Approximate values from a learned model for possibly hypothetical materials (not calculations)

Li3As(10-10) (P63/mmc) deposited on AgCl(100) (Fm-3m) by ML-r2SCAN+rVV10 (remark: this method failed a lab check) => work of interfacial separation 1.00 J/m^2
Pt(111) (Fm-3m) deposited on NbAs2(10-1) (C2/m) by ML-r2SCAN+rVV10 (remark: this method failed a lab check) => work of interfacial separation 2.63 J/m^2
Pd3RhSc2Ge4 (space group R-3m, #166) by ML-r2SCAN meta-GGA => modulus of elasticity in shear 31.9 GPa
BiSn2Ba (space group Cmcm, #63) by ML-r2SCAN+rVV10 => plasma frequency 4.12 eV
Ta4O7F5 (space group C2/m, #12) by ML-r2SCAN meta-GGA => modulus of elasticity in shear 76 GPa
MoB on ZnO(000-1) by ML-r2SCAN with HSE06 band edges (remark: this method failed a lab check) => n-SBH -0.18 eV
Ag2Zn2SiO5 (space group P21/c) by ML-r2SCANh => ε_∞ 3.68
VPd3/Si(100) stack, with segregated Ge by ML-r2SCAN with HSE06 band edges (remark: this method failed a lab check) => n-SBH 0.63 eV
AgCd2AlSe4 (space group I-42m), (001) surface, from the bulk band edges by ML-HSE06 hybrid DFT => VBM depth below vacuum 6.00 eV
CuPdHfMg (space group F-43m, #216), Pd vacancy (V_Pd) diffusion, path: the easiest by ML-r2SCAN on a learned potential's paths => migration energy barrier 1.47 eV
Fe48CoGe15 (space group Fmm2), (110) surface by ML-r2SCAN meta-GGA => E_vac − E_F 4.31 eV
amorphous GaGeSe (atomic ratio Ga:Ge:Se = 32:42:26) by ML-r2SCAN with HSE06's shift (remark: a learned potential made the glass; this method failed a lab check) => predicted E_g (Tauc) 0.80 eV
ML ZrNCl/Td-WTe2 by ML-r2SCAN+rVV10 with HSE06 band edges (remark: this method failed a lab check) => n-SBH 0.21 eV
GaAs/In0.875Al0.125As on In0.125Al0.875Sb(001) by ML-HSE06 with spin–orbit coupling (remark: this method failed a lab check) => conduction band offset E_c(second layer) − E_c(first layer) 0.07 eV
amorphous Ta14.5Si13.6Pb4.2O67.7 by ML-r2SCAN+rVV10 (remark: a learned potential made the glass) => E 65 GPa
InZnSe2 (21-30) surface (space group P3m1, #156) by ML-r2SCAN meta-GGA => VBM depth below vacuum 5.34 eV
Cd0.625Hg0.375Te/Hg0.125Cd0.875Te heterojunction on a (001) CdTe substrate by ML-HSE06 with spin–orbit coupling (remark: this method failed a lab check) => valence band offset E_v(first layer) − E_v(second layer) 0.12 eV
SnBr2 (space group Pca21), (120) surface by ML-r2SCAN+rVV10 => specific surface energy 0.19 J/m^2
cubic antiperovskite BiSr3N, interstitial Sr diffusion, ion charge: 2, path: the easiest by ML-r2SCAN on a learned potential's paths => migration energy barrier 0.36 eV
film of Ba2SnO4(001) (I4/mmm) on SiO2(001) (I-42d), lattice match 2 by ML-r2SCAN+rVV10 with HSE06 band edges => valence band offset E_v(film) − E_v(substrate) 2.52 eV
ZnCa2 (102) surface (space group I4/mmm, #139) by ML-r2SCAN meta-GGA => E_vac − E_F 2.89 eV
molybdenum(IV) selenide (MoSe2) (space group R3m, #160), F-on-Se substitution by ML-r2SCAN+rVV10 with HSE06 band edges (remark: further charges may be stable) => transition level ε(0/−) measured from the VBM 1.31 eV
AlAs0.4375Sb0.5625/GaAs0.25Sb0.75 heterojunction on a (110) InP substrate by ML-HSE06 with spin–orbit coupling (remark: this method failed a lab check) => valence band offset E_v(first layer) − E_v(second layer) -0.66 eV
YCaAs2F5 (space group Cmc21, #36) by ML-r2SCAN and r2SCAN+rVV10 => ε_s 12.5